Machine-learning estimates for materials that may not exist (not simulated directly)

formula	space group	method	density ρ [g/cm³]
Mg₄YSe₅	I4/mmm	ML-DFT-r2SCAN	4.4